Surrogate-model predictions for known or invented materials (not simulated directly):

| crystal | functional | remark | low-frequency dielectric constant |
|---|---|---|---|
| amorphous Hf73Zn27 oxide | ML-r²SCAN | a learned potential made the glass | 18 |
| a-(Ta₂O₅)₀.₃₇₉(HfO₂)₀.₃₇₂(SiO₂)₀.₂₄₈ | ML-r²SCAN | a learned potential made the glass | 14 |
| a-(Ta₂O₅)₀.₂₅₄(Ga₂O₃)₀.₁₉₆(SnO₂)₀.₃₆₂(GeO₂)₀.₁₈₈ | ML-r²SCAN | a learned potential made the glass | 13 |
| a-(TiO₂)₀.₅₃₁(La₂O₃)₀.₂₃₅(HfO₂)₀.₂₃₅ | ML-r²SCAN | a learned potential made the glass | 24 |
| a-(ZrO₂)₀.₇₁(SiO₂)₀.₂(TiO₂)₀.₀₉ | ML-r²SCAN | a learned potential made the glass | 18 |
| a-(ZnO)₀.₄₆₁(HfO₂)₀.₄₁₆(Ga₂O₃)₀.₁₂₄ | ML-r²SCAN | a learned potential made the glass | 15 |
| a-Ge₃₆Sb₂₄Se₄₀ | ML-r²SCAN | a learned potential made the glass | 25 |
| a-(In₂O₃)₀.₂₆₉(Li₂O)₀.₂₂₄(WO₃)₀.₃₄₃(SnO₂)₀.₁₆₄ | ML-r²SCAN | a learned potential made the glass | 14 |